CaCo2O4 (Cmcm, no. 63) was studied in ML-r2SCAN+U shifted to the HSE06 gap, where its real part of the refractive index for E ∥ c at 589 nm equals 2.5.
Within ML-r2SCAN, SrRhAuGe (P4/nmm, no. 129) is found to have a real part of the dielectric function at 633 nm of -3.
N2CaIn3Ga4 (P-4m2, no. 115) was studied in ML-r2SCAN, where its energy of the lowest plasmon mode equals 13 eV.
AsCsO3 (R3m) was studied in ML-r2SCAN + spin-orbit coupling, where its magnitude of the valence-band spin splitting equals 0.1 meV.
NiV3 (Cmcm) was studied in ML-r2SCAN, where its bare conduction-electron plasma energy Ep equals 3.0 eV.
Within ML-r2SCAN+U, NiScO4 (Pbcn, no. 60) is found to have a mh* (DOS) of 3.0 m0.
Within ML-r2SCAN, Li2CdZrO4 (Pmn2_1, no. 31) (at 300 K) is found to have a four-phonon percentage of the total scattering rate of heat-carrying phonons of 5.8.
Sc4Cu5Au (C2/m, no. 12) was studied in ML-r2SCAN, where its imaginary part of the interband dielectric function at 1.25 eV equals 22.
Within ML-r2SCAN+rVV10, Na3Be3SiB2P7 (I-4, no. 82) is found to have a stiffness coefficient c13 of 32 GPa.
Within ML-r2SCAN+rVV10, NbMn2O7 (C2/c, no. 15) is found to have a theoretical density of 5.1 g/cc.
Within ML-r2SCAN, TaNb2Fe3O12 (P2_1, no. 4) is found to have a n_max − n_min of 0.12.
Within ML-r2SCAN, InP2S6 (P-42m, no. 111) is found to have an imaginary part of the interband dielectric function at 1.25 eV of 0.9.
Ta3Ag (Cmmm, no. 65) was studied in ML-r2SCAN, where its volume per atom equals 18 Å3/atom.
KPaGeO5 (C2/c, no. 15) was studied in ML-r2SCAN shifted to the HSE06 gap + spin-orbit coupling, where its birefringence in the long-wavelength limit equals 0.05.
Within ML-r2SCAN+rVV10, NbBiTe4 (P-3m1, no. 164) is found to have a DOS at EF of 0.34 per eV per atom.
Within ML-r2SCAN+rVV10, Hg2AsF6 (C2/m, no. 12) is found to have a volume-specific absorption cross-section σ_abs/V of a small sphere in H₂O (400–700 nm) of 18 μm²/μm³.